Formula & Symmetry & System & Functional & Remark & Result \\
\hline
Fm-3m Co2FeAl(100) on Pnma SrZrO3(010) & - & - & ML-r2SCAN+rVV10 & - & interface dipole 0.89 eV \\
Zn$_{2}$Ca & Imma, no. 74 & - & ML-r2SCAN & - & reflectance (dip in reflectance) 63.6 % \\
PtMg$_{2}$Ca$_{8}$ & C2/m, no. 12 & - & ML-r2SCAN & - & interband ε2 (5 eV) 3.08 \\
Sc$_{4}$MgB$_{2}$As$_{2}$ & P4$_{2}$/nmc, no. 137 & - & ML-r2SCAN & - & interband ε2 (1.25 eV) 15.2 \\
Cu$_{3}$HoB$_{2}$ & P6/mmm, no. 191 & - & ML-r2SCAN & - & daylight through a 10 nm film 39.8 % \\
Zn6PbO8 & Fm-3m & - & ML-r2SCAN & - & hole density of states mass 5.6 m_e \\
Ta$_{5}$Mg$_{2}$O$_{9}$ & P4/mmm, no. 123 & - & ML-r2SCAN & - & cohesive energy with spin-orbit coupling 6.80 eV/atom \\
CuAu (101) on a ScB$_{2}$ (10−11) substrate & - & - & ML-r2SCAN+rVV10 & this method failed a lab check & work of adhesion (at most twice the metal's surface energy) 2.77 J/m² \\
Cd$_{2}$HgAg$_{2}$ & I4/mmm, no. 139 & - & ML-r2SCAN+rVV10 & - & interband ε2 (0.75 eV) 29.7 \\
VCrRhAl & P-3 & - & ML-r2SCAN & - & states at Fermi level 0.522 per eV per atom \\
PdFr$_{2}$Cl$_{6}$ & Fm-3m, no. 225 & - & ML-r2SCAN+rVV10 shifted to the HSE06 gap & - & direct absorption at 589 nm 0.0 per μm \\
NdCl3Fe4O12 & Im-3 & temp. 300 K & ML-r2SCAN+U & - & tunnelling percent of conductivity 15.0 \\
HfFe2Rh3 & P-3m1 & - & ML-r2SCAN & - & largest atomic moment 3.41 μB \\
CoMn$_{4}$S$_{5}$ & P3m1, no. 156 & - & ML-r2SCAN+U and PBEsol+U & - & refractive index 2.71 \\
Fe$_{4}$Ga$_{3}$NdO$_{12}$ & Im-3, no. 204 & T = 300 K & ML-r2SCAN+U & - & frequency below which heat is carried (90%) 195 cm-1 \\
Rh$_{2}$Sc$_{7}$Se$_{2}$ & Imm2, no. 44 & - & ML-r2SCAN & - & interband ε2 (2 eV) 11.4 \\
Zr2Ni2Ir2ZnAl & P-4m2 & - & ML-r2SCAN & - & least unscreened plasma energy over polarisations 4.05 eV \\
SnCs$_{4}$S$_{4}$ & Cm, no. 8 & - & ML-r2SCAN+rVV10 & - & hole density of states mass 6.5 m_e \\
Cs2Li2BeSb2 & R-3m & - & ML-r2SCAN & - & r2SCAN gap without the coupling 1.54 eV \\
Ni8Si & I4/mmm & - & ML-r2SCAN & - & lowest plasmon 15.6 eV \\
Ir$_{5}$Ni$_{6}$Fe$_{3}$Cr$_{2}$ & R-3m, no. 166 & - & ML-r2SCAN & - & volume 12.4 Å³/atom \\
Nb$_{2}$EuSe$_{6}$ & P2$_{1}$/c, no. 14 & - & ML-r2SCAN & - & largest atomic moment 6.9 μB \\
Mg$_{6}$SO$_{8}$ & Fm-3m, no. 225 & - & ML-r2SCAN+U and HSE06 & - & birefringence 0.000 \\
Zn$_{2}$Au$_{5}$Hf & Amm2, no. 38 & - & ML-r2SCAN & - & interband ε2 (3 eV) 13.1 \\
Ba2Pd3AgAl4 & P-4m2 & - & ML-r2SCAN & - & interband ε2 (0.75 eV) 53 \\
ZnMg$_{2}$S$_{3}$ & Cc, no. 9 & - & ML-r2SCAN+rVV10 & - & transverse sound speed 2.99 km/s \\
Bi$_{8}$Ca$_{2}$Sr$_{4}$Na$_{3}$Rb$_{3}$ & I4/mmm, no. 139 & - & ML-r2SCAN+rVV10 & - & rms Fermi velocity 5.11 ×10⁵ m/s \\
C$_{14}$H$_{13}$Ta$_{3}$O$_{3}$S & P3m1, no. 156 & - & ML-r2SCAN+rVV10 shifted to the HSE06 gap & - & direct absorption at 589 nm 0.0 per μm \\
ordered SnTe$_{0.5}$Se$_{0.5}$ & Pmc2$_{1}$, no. 26 & - & ML-r2SCAN+rVV10 & - & gap slope with pressure -125 meV/GPa \\
CoMg$_{4}$O$_{5}$ & P3m1, no. 156 & - & ML-r2SCAN+U & - & universal anisotropy index 0.157 \\
BaAl4B & Pnma & - & ML-r2SCAN & - & elastic constant (C44) 47.2 GPa \\
Sn$_{2}$Nd$_{2}$O$_{7}$ & R-3, no. 148 & - & ML-r2SCAN & - & density 7.11 g/cm³ \\